Calculated results with some random noise added

Crystal	Space group	Case	Method	Remark	Result
YOF	R-3m	La migration by the interstitial mechanism, rhombohedral, charge +3	approximate HSE06	In r2SCAN the search met a form with two or more host atoms on other elements' sites, 3.7 eV under the path's top	hopping barrier for long-range diffusion (within the (0 0 1) plane) 4.29 eV
Si3N4	P63/m	As_N–V_N pair in charge state +1, β-phase	approximate r2SCAN	-	long-range migration barrier (along [0 0 1]) 4.6 eV